Properties predicted by machine learning for known or invented materials (not simulated directly)

| Formula | Space group | Method | Result |
|---|---|---|---|
| monoclinic ClGaMgO2 | P2_1/m, monoclinic | ML-r²SCAN and r²SCAN+rVV10 | reflectance below the gap 0.074 |
| cubic ordered Sr0.75Ca0.25Br2 | Fd-3m, cubic | ML-r²SCAN+rVV10 | cohesive energy 3.98 eV/atom |
| Ba5SnS6 | C2/m | ML-r²SCAN | hole polaron mass 5.3 m_e |
| rhombohedral ordered Cs1.5Li1.5As | R-3m, rhombohedral | ML-r²SCAN+rVV10 shifted to the HSE06 gap | onset of direct absorption at 10 per μm 2.41 eV |
| MnInSn2Se4 | P2/m | ML-r²SCAN+rVV10 | size of the spin polarisation at Fermi level 5.9 % |
| Ra2Sn2SbAs3 | I4cm | ML-r²SCAN+rVV10 | vibrational free energy (50 K) 17.6 meV/atom |
| monoclinic Cu3Gd4NiSb8 | P2/m, monoclinic | ML-r²SCAN | magnon bandwidth 2.32 meV |
| Mg3PdAg2 | P-3m1 | ML-r²SCAN | interband ε2 (2 eV) 8.2 |